Machine-learning estimates, not calculations

{"compound": "4H-SiC", "space_group": "P6_3mc", "system": "O_Si-S_C associate", "method": "ML-HSE06", "remark": "shallow levels aren't counted", "transition level below conduction band (-1/-2) [eV]": 0.04}
{"compound": "anatase TiO2", "space_group": "I4_1/amd", "system": "Mo_Ti-Si_O associate", "method": "estimated HSE06", "remark": "shallow levels aren't counted", "transition level below conduction band (-1/-2) [eV]": 0.1}
{"compound": "theta-Al2O3", "space_group": "C2/m", "system": "Re_Al-W_Al associate", "method": "surrogate HSE06", "remark": "shallow levels aren't counted", "transition level below conduction band (+1/0) [eV]": 2.24}
{"compound": "sinoite (Si2N2O)", "system": "Ge_Si-Mn_i associate", "method": "ML-HSE06", "remark": "shallow levels aren't counted", "transition level below conduction band (0/-1) [eV]": 2.18}